Task: estimate the ML-r2SCAN with HSE06's shift result for a-Sn0.62Ge0.21Zn0.11In0.06Ox (remark: a learned potential made the glass; this method failed a lab check).
Answer: estimated E_Tauc 2.4 eV

Q: What does ML-r2SCAN+rVV10 give for a-Te0.46Sb0.37Tl0.1Se0.07 (remark: a learned potential made the glass)?
A: The modulus of elasticity is 21 GPa.

Q: What does an ML model of an optimally tuned hybrid with spin-orbit coupling give for Cs2Na2CeS4 in P21?
A: The estimated band gap Eg is 3.1 eV.

Q: What does ML-r2SCAN+rVV10 give for Mg3SiGeH4Se9 in P-1, #2 (remark: without LO-TO splitting)?
A: The ω_max(Γ) is 1986 1/cm.

Q: What does ML-DFT-r2SCAN give for LiMgPdSn-type VCoRuSi?
A: The bulk resistivity at room temperature is 75 μΩ-cm.

Q: What does ML-DFT-r2SCAN give for a-Te0.41As0.32S0.27 (remark: a learned potential made the glass)?
A: The static dielectric constant is 19.

Q: What does ML-DFT-r2SCAN give for crystalline Pt3Ni on top of a-SiO2 (remark: a learned potential made the glass; this method failed a lab check)?
A: The effective work function (EWF) is 5.2 eV.

Q: What does ML-r2SCAN with HSE06 band edges give for a Li dopant on a Zn site (LiZn) in Mg2ZnP2 in P3m1, #156 (remark: further charges may be stable)?
A: The (0/-) CTL above the VBM is 0.0 eV.

Q: What does ML-DFT-r2SCAN give for Sn4As3 in R-3m, #166?
A: The bulk resistivity at room temperature is 23 μΩ-cm.

Task: estimate the ML-DFT-r2SCAN result for Y2PtH4 in I4/mmm, #139 (remark: without LO-TO splitting).
Answer: ω_max(Γ) 1610 1/cm

Task: estimate the ML model of the study of adsorption in HSE06+D4 (starting from r2SCAN's structures) result for a (11-21) slab of Co6Ir2B in P-62m, #189.
Answer: HCOO adsorption energy (HSE06+D4) -2.1 eV

Task: estimate the ML-r2SCAN+rVV10 result for a-SiTeOx (Si:Te = 72:28) (remark: a learned potential made the glass).
Answer: formation energy E_f -2.4 eV/atom